Estimates for ideal, clean interfaces

1. Gd2O3(110)/rhombohedral LaAlO3(10-14) junction: ML-r2SCAN+rVV10 ideal work of separation 1.71 J/m2
2. Pt(110)/La2Pd2O5(110) junction: ML-r2SCAN+rVV10 (remark: this method failed a lab check: work of separation) ideal work of separation 2.06 J/m2
3. NiSb(0001)/Ca(111) junction: ML-r2SCAN+rVV10 ideal work of separation 2.77 J/m2
4. P63/mmc Ti2AlC(0001) on Pm-3m PrHg(110): ML-r2SCAN+rVV10 ideal work of separation 2.66 J/m2
5. P-3m1 Ti2O(10-10) on Fm-3m ThSe(100): ML-r2SCAN+rVV10 ideal work of separation 2.35 J/m2
6. PdHg(110)/ZnTe(111)B junction: ML-r2SCAN+rVV10 (remark: this method failed a lab check: work of separation) ideal work of separation 0.92 J/m2
7. Ti2AlN(0001)/AgCuS(001) junction: ML-r2SCAN+rVV10 (remark: this method failed a lab check: work of separation) ideal work of separation 3.71 J/m2
8. TaNi2(110)/hexagonal BN(0001) junction: ML-r2SCAN+rVV10 (remark: this method failed a lab check: work of separation) ideal work of separation 0.68 J/m2
9. cubic CdSe(110)/rhombohedral CuAlO2(01-12) junction: ML-r2SCAN+rVV10 ideal work of separation 0.72 J/m2
10. TiN(100)/YbSi2(11-20) junction: ML-r2SCAN+rVV10 ideal work of separation 1.13 J/m2
11. ScSi(001)/Zr(10-11) junction: ML-r2SCAN+rVV10 ideal work of separation 2.83 J/m2
12. C2/m TiO(001) on I41/amd YSi2(103): ML-r2SCAN+rVV10 ideal work of separation 2.03 J/m2